None of the values below was calculated or measured; each is a machine-learned estimate of what the named method would yield. Some random noise has been added.

Result for substitutional Bi on the Si site at the buried interface of Al (fcc)-covered SiGe(001) (remark: an idealized interface), estimated r2SCAN level, interfacial dopant segregation energy: -0.8 eV.
When an overlayer of In(101) on CeO2(111) (fluorite structure) with H at a dose of 1.1e15 cm^-2 at the buried interface (remark: not checked against measurements) is treated with estimated r2SCAN, the film-substrate work of separation (including relaxation, with the impurity remaining on the surface where it is more stable) is 0.38 J/m².
If you need the neutral-state binding energy for a substitutional Bi atom and the Ge monovacancy on neighbouring sites in germanium, estimated HSE06 gives 1.69 eV.
Density functional theory with estimated r2SCAN puts the interface segregation energy (referenced to the dopant inside the semiconductor, negative if the best interface site attracts it) for the ErSi/Ge(110) interface with one S atom in an interstitial position (remark: an idealized interface) at -2.41 eV.
For wurtzite AlN with the Ta_i defect sitting right next to Se substituting for N, the estimated HSE06 pair stabilization energy (energy saved by combining two neutral defects into a neutral complex) is about -0.6 eV.
